## Al$_4$La$_4$Ge$_6$Si$_{12}$O$_{13}$ (Immm, no. 71)
ML-r2SCAN results
formation energy: -1.92 eV per atom

## Lu$_6$PdGe$_2$Ga$_8$ (Pmm2, no. 25)
ML-r2SCAN results
formation energy: -0.74 eV per atom

## FeAu2InS6 (Cm)
ML-r2SCAN+U results
formation energy: -0.29 eV per atom

## PtGeSe4 (I-42m)
ML-r2SCAN+rVV10 results
formation energy: -0.33 eV per atom